Estimated by a model fitted to DFT

[estimated r²SCAN+rVV10] cubic MgPd(111)/rhombohedral Sb(0001) interface: work of separation (WoS) = 1.9 J m-2
[estimated r²SCAN+rVV10] orthorhombic Cr₃C₂(001)/cubic GaAs(100) interface (remark: this method failed a lab check: work of separation): work of separation (WoS) = 2.7 J m-2
[estimated r²SCAN+rVV10] orthorhombic TiSi(110)/perovskite YCrO₃(100) interface (remark: this method failed a lab check: work of separation): work of separation (WoS) = 2.3 J m-2
[estimated r²SCAN+rVV10] tetragonal Zr₅Te₄(110)/monoclinic Pd₇Se₂(001) interface: work of separation (WoS) = 1.8 J m-2
[estimated r²SCAN+rVV10] P6222 NbSi2(0001) on Pa-3 CuS2(100): work of separation (WoS) = 1.7 J m-2
[estimated r²SCAN+rVV10] cubic Fe(110)/tetragonal RuIn₃(101) interface (remark: this method failed a lab check: work of separation): work of separation (WoS) = 2.7 J m-2
[estimated r²SCAN+rVV10] Pmmn Cu3Ge(100) on C2/c CaAl4O7(100) (remark: this method failed a lab check: work of separation): work of separation (WoS) = 0.7 J m-2
[estimated r²SCAN+rVV10] C2/c ZnSiO3(110) on Fm-3m Ar(111): work of separation (WoS) = 0.2 J m-2
[estimated r²SCAN+rVV10] bcc Na(110)/α2-Ti₃Al(0001) interface: work of separation (WoS) = 1.3 J m-2
[estimated r²SCAN+rVV10] FeB-type ZrGe(010)/monoclinic SrGeO₃(111̄) interface (remark: this method failed a lab check: work of separation): work of separation (WoS) = 1.5 J m-2
[estimated r²SCAN+rVV10] tetragonal Ti₃Ge(110)/β-W(100) interface: work of separation (WoS) = 5.2 J m-2
[estimated r²SCAN+rVV10] hexagonal Ru(101̄0)/cubic CsCl(100) interface (remark: this method failed a lab check: work of separation): work of separation (WoS) = 0.9 J m-2
[estimated r²SCAN+rVV10] CsCl-type YbIn(110)/fluorite-type NiSi₂(110) interface: work of separation (WoS) = 2.4 J m-2
[estimated r²SCAN+rVV10] R3m NiS(11-20) on Cmcm VB(010): work of separation (WoS) = 3.6 J m-2
[estimated r²SCAN+rVV10] rhombohedral Bi(0001)/hexagonal CaIn₂P₂(101̄2) interface (remark: this method failed a lab check: work of separation): work of separation (WoS) = 0.6 J m-2
[estimated r²SCAN+rVV10] R-3c AlF3(0001) on P63/mmc Sc2O2S(0001): work of separation (WoS) = 0.8 J m-2
[estimated r²SCAN+rVV10] bcc Na(110)/hexagonal NbB₂(0001) interface: work of separation (WoS) = 1.8 J m-2
[estimated r²SCAN+rVV10] tetragonal InGaP₂(100) [zincblende (110)]/orthorhombic FeSe₂(101) interface: work of separation (WoS) = 0.9 J m-2
[estimated r²SCAN+rVV10] orthorhombic Bi₂O₂S(021)/rhombohedral Ba₂NF(011̄2) interface: work of separation (WoS) = 1.2 J m-2
[estimated r²SCAN+rVV10] P21/c La2Si2O7(011) on Fd-3m Si(100): work of separation (WoS) = 1 J m-2
[estimated r²SCAN+rVV10] antiperovskite Ti₃AlN(100)/B2 TbMg(100) interface: work of separation (WoS) = 2.5 J m-2
[estimated r²SCAN+rVV10] cubic SrN₂O₆(100)/tetragonal Sr₂TiO₄(001) interface: work of separation (WoS) = 0.4 J m-2
[estimated r²SCAN+rVV10] P21/m TiS3(001) on P41212 SiO2(100): work of separation (WoS) = 0.8 J m-2
[estimated r²SCAN+rVV10] tetragonal Sr₃Ti₂O₇(001)/tetragonal KN₃(001) interface: work of separation (WoS) = 0.3 J m-2
[estimated r²SCAN+rVV10] Fm-3m LuN(100) on Fm-3m Rb2PtCl6(100): work of separation (WoS) = 0.3 J m-2
[estimated r²SCAN+rVV10] orthorhombic In₄Se₃(010)/cubic AlAs(100) interface: work of separation (WoS) = 0.7 J m-2
[estimated r²SCAN+rVV10] tetragonal CuBSe₂(101)/hexagonal GaN(112̄0) interface: work of separation (WoS) = 1.2 J m-2
[estimated r²SCAN+rVV10] perovskite Ti₃AlC(111)/cubic CoAl(111) interface: work of separation (WoS) = 4.8 J m-2
[estimated r²SCAN+rVV10] hexagonal TaSi₂(0001)/hexagonal BaAgSb(0001) interface (remark: this method failed a lab check: work of separation): work of separation (WoS) = 0.7 J m-2
[estimated r²SCAN+rVV10] hexagonal YCu₅(101̄0)/cubic Ni₃Ge(100) interface: work of separation (WoS) = 4 J m-2
[estimated r²SCAN+rVV10] Imm2 Cu2SnTe3(010) on P42/mnm MgF2(110) (remark: this method failed a lab check: work of separation): work of separation (WoS) = 0.2 J m-2
[estimated r²SCAN+rVV10] cubic PtAl(110)/orthorhombic Si₂CN₄(100) interface (remark: this method failed a lab check: work of separation): work of separation (WoS) = 1.7 J m-2